At the ML-r2SCAN level, ReNi$_6$O$_{12}$ [R-3, No. 148] (remark: without LO-TO splitting) shows a highest phonon wavenumber at q = 0 (without LO–TO splitting) of 805 1/cm. According to ML-r2SCAN+rVV10, NaCaFeHgSb2 [C2] (remark: without LO-TO splitting) has a highest phonon wavenumber at q = 0 (without LO–TO splitting) of 229 1/cm. According to ML-r2SCAN+U, NiTl$_3$MnMg$_2$F$_{11}$ [P1, No. 1] (remark: without LO-TO splitting) has a highest phonon wavenumber at q = 0 (without LO–TO splitting) of 505 1/cm. At the ML-r2SCAN+rVV10 level, ZnMn$_4$Te$_5$ [R3m, No. 160] (remark: without LO-TO splitting) shows a highest phonon wavenumber at q = 0 (without LO–TO splitting) of 222 1/cm. According to ML-r2SCAN, HfInAg$_3$O$_5$ [P-31m, No. 162] (remark: without LO-TO splitting) has a highest phonon wavenumber at q = 0 (without LO–TO splitting) of 669 1/cm. At the ML-HSE06 level, Mg$_2$Sr$_2$Ba$_3$O$_7$ [C2/m, No. 12] (remark: without LO-TO splitting) shows a highest phonon wavenumber at q = 0 (without LO–TO splitting) of 620 1/cm. At the ML-r2SCAN level, GaZn$_2$SbN$_4$ [P-1, No. 2] (remark: without LO-TO splitting) shows a highest phonon wavenumber at q = 0 (without LO–TO splitting) of 717 1/cm. According to ML-r2SCAN+U, CaFe4O6 [Cmcm] (remark: without LO-TO splitting) has a highest phonon wavenumber at q = 0 (without LO–TO splitting) of 644 1/cm. At the ML-r2SCAN+rVV10 level, Ge$_2$H$_3$LiN$_8$O$_2$ [P-1, No. 2] (remark: without LO-TO splitting) shows a highest phonon wavenumber at q = 0 (without LO–TO splitting) of 3775 1/cm. According to ML-r2SCAN+rVV10, HgN$_2$ [P4$_1$2$_1$2, No. 92] (remark: without LO-TO splitting) has a highest phonon wavenumber at q = 0 (without LO–TO splitting) of 1781 1/cm. At the ML-r2SCAN+U level, VRh$_2$KO$_6$ [P1, No. 1] (remark: without LO-TO splitting) shows a highest phonon wavenumber at q = 0 (without LO–TO splitting) of 767 1/cm. According to ML-r2SCANh, TaTiZnKO$_6$ [Pc, No. 7] (remark: without LO-TO splitting) has a highest phonon wavenumber at q = 0 (without LO–TO splitting) of 902 1/cm. According to ML-r2SCAN+rVV10, ordered Sc$_2$Te$_{2.5}$S$_{0.5}$ [C2/m, No. 12] (remark: without LO-TO splitting) has a highest phonon wavenumber at q = 0 (without LO–TO splitting) of 292 1/cm. At the ML-r2SCAN+U level, C$_7$H$_{11}$Cl$_3$O [P-1, No. 2] (remark: without LO-TO splitting) shows a highest phonon wavenumber at q = 0 (without LO–TO splitting) of 3097 1/cm. At the ML-r2SCAN+rVV10 level, Al$_2$Zn$_3$Se$_6$ [P1, No. 1] (remark: without LO-TO splitting) shows a highest phonon wavenumber at q = 0 (without LO–TO splitting) of 381 1/cm. At the ML-HSE06 level, ZrHfPoO$_6$ [C2, No. 5] (remark: without LO-TO splitting) shows a highest phonon wavenumber at q = 0 (without LO–TO splitting) of 727 1/cm. According to ML-r2SCAN+rVV10, Rb$_2$SCl$_4$ [I4/mmm, No. 139] (remark: without LO-TO splitting) has a highest phonon wavenumber at q = 0 (without LO–TO splitting) of 356 1/cm. According to ML-r2SCAN, Hg$_3$CaF$_8$ [Pm-3m, No. 221] (remark: without LO-TO splitting) has a highest phonon wavenumber at q = 0 (without LO–TO splitting) of 387 1/cm. According to ML-r2SCAN, Tc$_2$VSe$_4$ [P1, No. 1] (remark: without LO-TO splitting) has a highest phonon wavenumber at q = 0 (without LO–TO splitting) of 316 1/cm. According to ML-r2SCAN, Ga$_5$Bi$_3$GeO$_{14}$ [P321, No. 150] (remark: without LO-TO splitting) has a highest phonon wavenumber at q = 0 (without LO–TO splitting) of 796 1/cm. According to ML-r2SCAN+rVV10, Cd2Bi4Te3Se4S [P-1] (remark: without LO-TO splitting) has a highest phonon wavenumber at q = 0 (without LO–TO splitting) of 226 1/cm. At the ML-r2SCAN+U level, Li2CoO2 [I41/acd] (remark: without LO-TO splitting) shows a highest phonon wavenumber at q = 0 (without LO–TO splitting) of 675 1/cm. According to ML-r2SCAN+U, CuCoO2(OH) [Cmc21] (remark: without LO-TO splitting) has a highest phonon wavenumber at q = 0 (without LO–TO splitting) of 3081 1/cm. According to ML-r2SCAN+U, GaYLa$_4$Sb$_2$O$_{14}$ [P-1, No. 2] (remark: without LO-TO splitting) has a highest phonon wavenumber at q = 0 (without LO–TO splitting) of 723 1/cm.